Estimated by a model fitted to DFT

Task: estimate the surrogate HSE06 result for S on O's site next to interstitial N in bixbyite In2O3 [Ia-3].
Answer: pair binding energy for (S_O-N_i)^+6 from S_O^+4 + N_i^+2 (positive if bound) -0.84 eV

Task: estimate the surrogate HSE06 result for a nearest-neighbor Sn_Cu–As_O pair in Cu2O [Pn-3m].
Answer: pair binding energy for Fermi energy at the valence band edge (positive if bound) 0.26 eV

Q: What does surrogate HSE06 give for Lu on Ga's site next to Mo on Ga's site in β-Ga2O3 [C2/m]?
A: The pair binding energy for (Lu_Ga-Mo_Ga)^+1 from Lu_Ga^0 + Mo_Ga^+1 (positive if bound) is 0.05 eV.

Q: What does surrogate HSE06 give for Hf on Sn's site next to La on Sn's site in rutile SnO2 [P42/mnm]?
A: The pair binding energy for (Hf_Sn-La_Sn)^-1 from Hf_Sn^0 + La_Sn^-1 (positive if bound) is 0.21 eV.